Estimated by a model fitted to DFT

formula	space group	system	method	remark	result
bixbyite In2O3	Ia-3	substitutional Fe on the In site adjacent to an interstitial Cu atom	surrogate hybrid DFT (HSE06)	-	binding energy E_b for Fermi level at the host's own trapped hole's level (positive = bound) -0.01 eV
monoclinic HfO2	-	substitutional Mn on the Hf site adjacent to the O self-interstitial	estimated hybrid DFT (HSE06)	-	binding energy E_b for Mn_Hf¹⁺ + O_i²⁺ ⇌ (Mn_Hf–O_i)³⁺ (positive = bound) -0.11 eV
4H-SiC	-	substitutional Mg on the Si site adjacent to substitutional Sn on the C site	estimated hybrid DFT (HSE06)	shallow levels aren't counted	double acceptor level (2−/1−) above E_v 2.33 eV
AlN	-	substitutional As on the N site adjacent to substitutional Zr on the Al site	estimated hybrid DFT (HSE06)	-	binding energy E_b for As_N¹⁺ + Zr_Al¹⁺ ⇌ (As_N–Zr_Al)²⁺ (positive = bound) -0.38 eV
ordered Hf0.5Zr0.5O2	Pc	substitutional Br on the O site adjacent to Hf on the O site, an ordered alloy	ML-estimated hybrid DFT (HSE06)	-	binding energy E_b for neutral defects (positive = bound) 1.18 eV
Si	-	P substitutional adjacent to an interstitial Li atom	ML-predicted hybrid DFT (HSE06)	-	binding energy E_b for Fermi energy at the valence band edge (positive = bound) -0.55 eV
α-Al2O3	R-3c	substitutional C on the Al site adjacent to substitutional Sn on the Al site	estimated hybrid DFT (HSE06)	-	binding energy E_b for C_Al³⁻ + Sn_Al¹⁻ ⇌ (C_Al–Sn_Al)⁴⁻ (positive = bound) 1.8 eV
wurtzite GaN	P63mc	F on N's site next to interstitial Be	ML-hybrid DFT (HSE06)	shallow levels aren't counted	transition level (2+/4+) above E_v 1.43 eV
monoclinic ZrO2	P21/c	Ag on Zr's site next to Al on Zr's site	estimated hybrid DFT (HSE06)	-	binding energy E_b for neutral defects (positive = bound) 1.33 eV
low quartz (SiO2)	-	Si-site vacancy adjacent to an interstitial N atom	ML-predicted hybrid DFT (HSE06)	-	binding energy E_b for V_Si⁴⁻ + N_i¹⁻ ⇌ (V_Si–N_i)⁵⁻ (positive = bound) -1.51 eV
wurtzite ZnO	P63mc	F on O's site next to Hf on Zn's site	surrogate hybrid DFT (HSE06)	shallow levels aren't counted	transition level (1+/3+) above E_v 2.32 eV